Learned estimates of DFT results for real and hypothetical materials.

V(110) on CoSi(110) (FeSi structure); ML-r2SCAN+rVV10 (remark: this method failed a lab check); interfacial work of separation: 4.51 J/m²
TiN (001)/Li₂CO₃ (001) interface; ML-r2SCAN+rVV10 (remark: this method failed a lab check); interfacial work of separation: 0.51 J/m²
Ce (111)/OsO₂ (101) interface; ML-r2SCAN+rVV10 (remark: this method failed a lab check); interfacial work of separation: 4.88 J/m²
Cr(110) on LaScO3(100) (orthorhombic perovskite structure); ML-r2SCAN+rVV10 (remark: this method failed a lab check); interfacial work of separation: 2.07 J/m²
Tl (0001)/CaF₂ (110) interface; ML-r2SCAN+rVV10 (remark: this method failed a lab check); interfacial work of separation: 0.36 J/m²
Zn(0001) on Sr-ended SrHfO3(101) (orthorhombic perovskite structure); ML-r2SCAN+rVV10 (remark: this method failed a lab check); interfacial work of separation: 0.90 J/m²
Bi (0001)/YPO₄ (100) interface; ML-r2SCAN+rVV10 (remark: this method failed a lab check); interfacial work of separation: 0.34 J/m²
Bi(0001) on In2O3(01−12) (corundum structure); ML-r2SCAN+rVV10 (remark: this method failed a lab check); interfacial work of separation: 0.70 J/m²
K (110)/β-gallia-structured Ga₂O₃ (010) interface; ML-r2SCAN+rVV10 (remark: this method failed a lab check); interfacial work of separation: 1.26 J/m²
Cu (111)/α-cristobalite-structured SiO₂ (111) interface; ML-r2SCAN+rVV10 (remark: this method failed a lab check); interfacial work of separation: 0.64 J/m²
Sb(0001) on C-ended Ti3AlC(001) (antiperovskite structure); ML-r2SCAN+rVV10 (remark: this method failed a lab check); interfacial work of separation: 1.24 J/m²
Cu(001) on ZnAl2O4(001) (spinel structure); ML-r2SCAN+rVV10 (remark: this method failed a lab check); interfacial work of separation: 0.96 J/m²
RuAl (110)/LiTaO₃ (10−10) interface; ML-r2SCAN+rVV10 (remark: this method failed a lab check); interfacial work of separation: 1.33 J/m²
Ca (001)/NiSi (011) interface; ML-r2SCAN+rVV10 (remark: this method failed a lab check); interfacial work of separation: 2.39 J/m²
TiAl (101)/ZrO2-terminated BaZrO₃ (001) interface; ML-r2SCAN+rVV10 (remark: this method failed a lab check); interfacial work of separation: 1.43 J/m²
Pt (001)/TaSi₂ (11−21) interface; ML-r2SCAN+rVV10 (remark: this method failed a lab check); interfacial work of separation: 5.10 J/m²